Machine-learning estimates, not calculations

When a complex of a C_Hf substitution and Sn at a Hf site in monoclinic HfO2 in P21/c is calculated with estimated HSE06 (remark: shallow levels aren't counted), the -4/-6 level relative to the VBM is 5.47 eV.
We ran ML-HSE06 on a complex of Nb replacing a W atom and a Mn_i interstitial in 2H-WS2 in P63/mmc and found that its equilibrium binding energy at the conduction band's bottom is 0.41 eV.
When the Li_i-N_i complex in diamond cubic Si is calculated with surrogate HSE06, the energy released by the reaction Li_i(+1) + N_i(0) → Li_i–N_i(+1) is 0.68 eV.
We ran ML-HSE06 on the C_O-V_O complex in rutile SnO2 (remark: shallow levels aren't counted) and found that its energy of the +8/+6 transition below the conduction band bottom is 2.5 eV.